yttrium orthovanadate (I4₁/a, tetragonal), interstitial hydrogen
functional: ML-HSE06 hybrid DFT
remark: further charges may be stable
(+/0) donor level above the valence band: 2.67 eV

BeZnSi2P4 (I-4), Tb on Zn's site
functional: ML-HSE06 hybrid DFT
remark: further charges may be stable; 4f levels left out
(+/0) donor level above the valence band: 1.80 eV

C9H12N8 (P-1), P on C's site
functional: ML-DD-RSH-CAM
remark: further charges may be stable
(+/0) donor level above the valence band: 2.68 eV

Cu2AgGaO4 (P-3m1), F on O's site
functional: ML-HSE06 hybrid DFT
remark: further charges may be stable
(+/0) donor level above the valence band: 1.57 eV

HgZn₂S₃ (Fdd2, orthorhombic), titanium-on-zinc substitution
functional: ML-DD-RSH-CAM
remark: further charges may be stable
(+/0) donor level above the valence band: 2.33 eV

Cs2InAsTe (P21), Sn on In's site
functional: ML-HSE06 hybrid DFT
remark: further charges may be stable
(+/0) donor level above the valence band: 1.35 eV

GaPO4 (P3121), S on O's site
functional: ML-HSE06 hybrid DFT
remark: further charges may be stable
(+/0) donor level above the valence band: 1.49 eV

In3GaP4 (P-43m), Sn on In's site
functional: ML-r2SCAN with HSE06 band edges
remark: further charges may be stable
(+/0) donor level above the valence band: 1.56 eV

RbSbS₂ (P1̄, triclinic), selenium-on-antimony substitution
functional: ML-r2SCAN+rVV10 with HSE06 band edges
remark: further charges may be stable
(+/0) donor level above the valence band: 1.02 eV

sodium superoxide (Pnnm, orthorhombic), vacancy on the oxygen sublattice
functional: ML-PBE0
remark: further charges may be stable
(+/0) donor level above the valence band: 1.24 eV

MgBe₂Te₂Se (P3m1, trigonal), lithium-on-magnesium substitution
functional: ML-r2SCAN+rVV10 with HSE06 band edges
remark: further charges may be stable
(+/0) donor level above the valence band: 0.04 eV

potassium ditungstate (P1̄, triclinic), sulfur-on-oxygen substitution
functional: ML-r2SCAN with HSE06 band edges
remark: further charges may be stable
(+/0) donor level above the valence band: 1.67 eV

zinc nitride fluoride (I4₁/amd, tetragonal), vacancy on the nitrogen sublattice
functional: ML-r2SCAN with HSE06 band edges
remark: further charges may be stable
(+/0) donor level above the valence band: 2.37 eV

SiC (P3m1), interstitial H
functional: ML-HSE06 hybrid DFT
remark: further charges may be stable
(+/0) donor level above the valence band: 2.10 eV

BaCu₂GeSe₄ (P3₁21, trigonal), erbium-on-barium substitution
functional: ML-HSE06 hybrid DFT
remark: further charges may be stable; 4f levels left out
(+/0) donor level above the valence band: 1.53 eV

silicon disulfide (P2₁/c, monoclinic), technetium-on-sulfur substitution
functional: ML-r2SCAN with HSE06 band edges
remark: further charges may be stable
(+/0) donor level above the valence band: 1.31 eV

HHg₂GaS₄ (I4̄, tetragonal), silicon-on-gallium substitution
functional: ML-r2SCAN with HSE06 band edges
remark: further charges may be stable
(+/0) donor level above the valence band: 1.73 eV

praseodymium scandate (Pnma, orthorhombic), niobium-on-oxygen substitution
functional: ML-HSE06 hybrid DFT
remark: further charges may be stable; 4f levels left out
(+/0) donor level above the valence band: 3.70 eV

Sr₁₁Ge₄Mo₃W₃N₁₈ (Cm, monoclinic), interstitial zinc
functional: ML-HSE06 hybrid DFT
remark: further charges may be stable
(+/0) donor level above the valence band: 0.88 eV

BaY₂Si₂O₇F₂ (P1̄, triclinic), zirconium-on-yttrium substitution
functional: ML-r2SCAN with HSE06 band edges
remark: further charges may be stable
(+/0) donor level above the valence band: 5.10 eV

HgCd₂Te₂Se (Cmc2₁, orthorhombic), interstitial lithium
functional: ML-r2SCAN+rVV10 with HSE06 band edges
remark: further charges may be stable
(+/0) donor level above the valence band: 1.00 eV

Zn₄TeSe₃ (P4̄3m, cubic), cobalt-on-zinc substitution
functional: ML-HSE06 hybrid DFT
remark: further charges may be stable
(+/0) donor level above the valence band: 0.01 eV

CuZr₂O₅ (Cmmm, orthorhombic), oxygen antisite on the copper site
functional: ML-r2SCAN with HSE06 band edges
remark: further charges may be stable
(+/0) donor level above the valence band: 0.85 eV

magnesium ditelluride (Pa3̄, cubic), iodine-on-tellurium substitution
functional: ML-r2SCAN+rVV10 with HSE06 band edges
remark: further charges may be stable
(+/0) donor level above the valence band: 0.54 eV

Mg4ZnO5 (C2/m), Al on Zn's site
functional: ML-HSE06 hybrid DFT
remark: further charges may be stable
(+/0) donor level above the valence band: 5.45 eV

BaCu₂P₂Se₆ (P4/m, tetragonal), strontium-on-barium substitution
functional: ML-HSE06 hybrid DFT
remark: further charges may be stable
(+/0) donor level above the valence band: 0.01 eV

GeO2 (Pbca), Ge vacancy
functional: ML-r2SCAN with HSE06 band edges
remark: further charges may be stable
(+/0) donor level above the valence band: 1.52 eV

SrAgAsO₄ (Cmcm, orthorhombic), hydrogen-on-oxygen substitution
functional: ML-r2SCAN with HSE06 band edges
remark: further charges may be stable
(+/0) donor level above the valence band: 2.15 eV

Rb₃SbF₆ (P2₁/c, monoclinic), interstitial hydrogen
functional: ML-r2SCAN with HSE06 band edges
remark: further charges may be stable
(+/0) donor level above the valence band: 2.84 eV

nickel antimonate (P4₂/mnm, tetragonal), interstitial hydrogen
functional: ML-r2SCAN with HSE06 band edges
remark: further charges may be stable
(+/0) donor level above the valence band: 2.80 eV

Be2Cd3F10 (C2/m), Be on Cd's site
functional: ML-DD-RSH-CAM
remark: further charges may be stable
(+/0) donor level above the valence band: 3.41 eV

cesium metaphosphate (P2₁3, cubic), vacancy on the oxygen sublattice
functional: ML-r2SCAN with HSE06 band edges
remark: further charges may be stable
(+/0) donor level above the valence band: 2.33 eV